Crystal, Space group, Functional, Remark, Predicted electronic band gap [eV]
monoclinic Ta₂Li₆S₇, C2/c, ML-GW (G0W0 from r2SCAN), -, 1.05
monoclinic RhCoSr₃O₆, C2/c, ML-DFT-HSE06, -, 1.51
rhombohedral Cr₃MgRb₄Cl₁₂, R-3m, ML-DFT-HSE06, -, 1.49
rhombohedral Ni₄FeCr₄Te₈Se₄, R-3m, ML-DFT-HSE06, -, 0.00
tetragonal Rb₂Sr₂SiSnS₇, P4mm, ML-DFT-HSE06, -, 2.90
rhombohedral Sc₃CeCs₃Se₈, R-3m, ML-DFT-HSE06, -, 1.83
triclinic Zn₂NaSrF₈, P-1, ML-DFT-HSE06, -, 0.35
B12F5Cl5, P-1, ML-DFT-HSE06, -, 4.01
orthorhombic CaAs₄O₈, Pbcm, ML-DD-r2SCANH with spin-orbit coupling, -, 5.83
rhombohedral SnAlK₆Cl₁₂F, R-3, ML-DFT-HSE06, -, 4.35
Ge18PN23, Pm, ML-DFT-HSE06, -, 2.94
orthorhombic Be₇GeAsP₃, Cmcm, ML-DFT-HSE06, -, 0.61
Ac3AlS6, Cmc21, ML-DD-RSH-CAM with spin-orbit coupling, -, 4.06
trigonal CrGaS₃, P31c, ML-DFT-HSE06, -, 2.30
monoclinic NdNaBr₄, P2/c, ML-DFT-HSE06, 4f levels left out, 4.93
hexagonal CrTl₄Ti₄TaMg₁₂, P-6, ML-DFT-HSE06, -, 0.00
Ge3BrO8, R-3m, ML-DFT-HSE06, -, 0.27
monoclinic Th₂YCsO₆, P2₁/m, ML-DFT-HSE06, -, 4.90
orthorhombic ordered Hf₀.₅Zr₀.₅CO₄, Pmna, ML-evGW0, -, 6.75
tetragonal Cd₂MgTeSe₂, I-4m2, ML-DFT-HSE06, -, 1.87
Y7BiAu4S9, C2/m, ML-DFT-HSE06, -, 0.34
tetragonal SnCsGeSbTe, P4₂, ML-DFT-HSE06, -, 1.27
Cs9Rb4As3Se3O13, P1, ML-DFT-HSE06, -, 2.72
monoclinic Bi₂Ge(PO₄)₂(OH)₂·4H₂O, P2₁/c, ML-DFT-HSE06, -, 5.51